These calculated values have been blurred a little, so none is exact

A pair made of a magnesium dopant on a hafnium site and an indium dopant on a hafnium site in monoclinic HfO2 [#14] was studied in approximate hybrid DFT (HSE06), where its complex binding energy (energy released on pairing) for Fermi energy at mid-gap equals -0.35 eV.

A pair made of the copper interstitial and a lanthanum dopant on an aluminum site in α-Al2O3 was studied in approximate hybrid DFT (HSE06) (remark: La_Al–Cu_i(+2) is lower with its parts further apart), where its double donor level (2+/+) above E_v equals 2.83 eV.